# A fitted model's guesses for known or invented materials (not first-principles results)

formula; space group; functional; remark; glass limit of κ_lat [W/mK]
Ba2GaSr; P4/mmm; ML-DFT-r2SCAN; probably metallic, and in good metals electrons carry most of the heat; 0.259
Ca2MgTaO6; P21/c; ML-DFT-r2SCAN; probably metallic, and in good metals electrons carry most of the heat; 1.42
Hf2NbNi2Ti; P63/m; ML-DFT-r2SCAN; probably metallic, and in good metals electrons carry most of the heat; 0.755
Ta10TiSi2S8; C2/m; ML-DFT-r2SCAN; probably metallic, and in good metals electrons carry most of the heat; 0.789
LaPPd2Si; I4mm; ML-DFT-r2SCAN; probably metallic, and in good metals electrons carry most of the heat; 0.89
AgLa2Mn; P21/m; ML-DFT-r2SCAN; probably metallic, and in good metals electrons carry most of the heat; 0.364
Lu6Zn5In; Fm-3; ML-DFT-r2SCAN; probably metallic, and in good metals electrons carry most of the heat; 0.571
Sc2Se5Si; Cm; ML-r²SCAN+rVV10; -; 0.497
La2Ti2O5S2; I4/mmm; ML-DFT-r2SCAN; -; 1.19
VZnBRu2Au5; Fm-3m; ML-DFT-r2SCAN; probably metallic, and in good metals electrons carry most of the heat; 0.716
BiSi2Ti5; I4/mcm; ML-DFT-r2SCAN; probably metallic, and in good metals electrons carry most of the heat; 1.14
As2Fe2Hf; P-3m1; ML-DFT-r2SCAN; probably metallic, and in good metals electrons carry most of the heat; 0.752
diantimony trisulfide; C2/m; ML-r²SCAN+rVV10; -; 0.421
NbRu5Si2Ti2; P4/mbm; ML-DFT-r2SCAN; probably metallic, and in good metals electrons carry most of the heat; 1.33
B3ScTa; Cmcm; ML-DFT-r2SCAN; probably metallic, and in good metals electrons carry most of the heat; 2.17
CoV3; Cmcm; ML-DFT-r2SCAN; probably metallic, and in good metals electrons carry most of the heat; 1.50